Rough figures, taken from calculations and perturbed at random.

The approximate DFT (r2SCAN) value of the highest saddle-point energy for solute jumps for the gallium–vacancy pair moving on the zinc sublattice in O1 Zn1 (-1 charge state) is 1.46 eV.
Applied to the zirconium–vacancy pair moving on the hafnium sublattice in Hf1 O2 (P21/c, monoclinic, -4 charge state), approximate hybrid DFT (HSE06) gives the highest saddle-point energy for solute jumps as about 2.12 eV.
As for Cl migration by the vacancy mechanism in ZnS (F-43m, zinc-blende, on S's site, paired with a vacancy of S, charge +3) (remark: The guest and the vacancy have formal charges of one sign, so they may repel, and be kept together only by the definition), the highest saddle-point energy for solute jumps with approximate hybrid DFT (HSE06) comes out at about 0.22 eV.
In approximate hybrid DFT (HSE06), the highest saddle-point energy for solute jumps associated with Be migration by the vacancy mechanism in ZnTe (F-43m, zinc-blende, on Zn's site, paired with a vacancy of Zn, charge -2) is about 1.54 eV.
With approximate hybrid DFT (HSE06), the highest saddle-point energy for solute jumps for Zn migration by the vacancy mechanism in La2O3 (P-3m1, hexagonal, on La's site, paired with a vacancy of La, charge -4) (remark: The guest and the vacancy have formal charges of one sign, so they may repel, and be kept together only by the definition) is 0.60 eV.
Density functional theory with approximate DFT (r2SCAN) puts the highest saddle-point energy for solute jumps for the silver–vacancy pair moving on the molybdenum sublattice in Mo at about 0.99 eV.
Evaluating the highest saddle-point energy for solute jumps for the scandium–vacancy pair moving on the gallium sublattice in Ga2 O3 (C2/m, β-phase, -3 charge state) (remark: r2SCAN's barrier changed by -0.47 eV from the smaller supercell to the larger, so it may not be converged in the cell's size) with approximate DFT (r2SCAN) gives 2.3 eV.
The predicted highest saddle-point energy for solute jumps for B migration by the vacancy mechanism in Si (Fd-3m, diamond-cubic, on Si's site, paired with a vacancy of Si, charge 0, unpaired electrons: 1), using approximate hybrid DFT (HSE06), is about 2.8 eV.
For the niobium–vacancy pair moving on the zirconium sublattice in O2 Zr1 (P21/c, monoclinic, -3 charge state), the approximate DFT (r2SCAN) highest saddle-point energy for solute jumps is about 3.1 eV.
In this work, the highest saddle-point energy for solute jumps for the nitrogen–vacancy pair moving on the oxygen sublattice in O1 Sn1 (P4/nmm, tetragonal, -1 charge state) (remark: In r2SCAN, at the highest saddle, a mostly filled level lies 0.15 eV above the host's conduction edge, so with that method's gap the defect may not hold this charge there) at the approximate DFT (r2SCAN) level is 1.8 eV.
With the approximate DFT (r2SCAN) functional, the highest saddle-point energy for solute jumps for the zirconium–vacancy pair moving on the germanium sublattice in Ge1 O2 (P42/mnm, rutile, -4 charge state) works out to about 2.89 eV.
Next is the yttrium–vacancy pair moving on the zirconium sublattice in O2 Zr1 (P21/c, monoclinic, -5 charge state) (remark: The guest and the vacancy have formal charges of one sign, so they may repel, and be kept together only by the definition), where approximate hybrid DFT (HSE06) puts the highest saddle-point energy for solute jumps at about 2.3 eV.
